# Output of a DFT surrogate (not first-principles results)

a-Ca0.6Si0.4O1.02N0.25–1L-WS2 interface
functional: ML-r2SCAN with hybrid band edges
remark: a learned potential made the glass; this method failed a lab check
Ec(Ca0.6Si0.4O1.02N0.25) - Ec(WS2): 2.83 eV

a-Si0.8Zr0.2O1.71N0.19–SiGe3 interface
functional: ML-r2SCAN with hybrid band edges
remark: a learned potential made the glass; this method failed a lab check
Ec(Si0.8Zr0.2O1.71N0.19) - Ec(SiGe3): 3.16 eV

a-Al2O3–AlGaAs2 interface
functional: ML-r2SCAN with hybrid band edges, after melting in r2SCAN
remark: this method failed a lab check
Ec(Al2O3) - Ec(AlGaAs2): 1.37 eV

a-P2Si2O9–SiGe interface
functional: ML-r2SCAN with hybrid band edges
remark: a learned potential made the glass; this method failed a lab check
Ec(P2Si2O9) - Ec(SiGe): 3.83 eV

a-Al0.5P0.5O1.22N0.52–4H-SiC interface
functional: ML-r2SCAN with hybrid band edges
remark: a learned potential made the glass; this method failed a lab check
Ec(Al0.5P0.5O1.22N0.52) - Ec(4H-SiC): 2.28 eV

a-Hf0.6P0.4O2.2–4H-SiC interface
functional: ML-r2SCAN with hybrid band edges
remark: a learned potential made the glass; this method failed a lab check
Ec(Hf0.6P0.4O2.2) - Ec(4H-SiC): 2.17 eV

a-Hf2Nb2O9–4H-SiC interface
functional: ML-r2SCAN with hybrid band edges
remark: a learned potential made the glass; this method failed a lab check
Ec(Hf2Nb2O9) - Ec(4H-SiC): 0.02 eV

amorphous Hf0.5Nb0.5O1.93N0.21 on 4H-SiC
functional: ML-r2SCAN with hybrid band edges
remark: a learned potential made the glass; this method failed a lab check
Ec(Hf0.5Nb0.5O1.93N0.21) - Ec(4H-SiC): -0.25 eV

a-Si0.9Ga0.1O1.95–GaN interface
functional: ML-r2SCAN with hybrid band edges
remark: a learned potential made the glass; this method failed a lab check
Ec(Si0.9Ga0.1O1.95) - Ec(GaN): 3.47 eV

a-Be0.5Hf0.5O0.91N0.39–GaAs interface
functional: ML-r2SCAN with hybrid band edges
remark: a learned potential made the glass; this method failed a lab check
Ec(Be0.5Hf0.5O0.91N0.39) - Ec(GaAs): 1.80 eV

a-Zn0.8Al0.2O1.1–SiGe interface
functional: ML-r2SCAN with hybrid band edges
remark: a learned potential made the glass; this method failed a lab check
Ec(Zn0.8Al0.2O1.1) - Ec(SiGe): -0.10 eV

amorphous Hf0.7Al0.3S1.85 on 4H-SiC
functional: ML-r2SCAN with hybrid band edges
remark: a learned potential made the glass; this method failed a lab check
Ec(Hf0.7Al0.3S1.85) - Ec(4H-SiC): 0.35 eV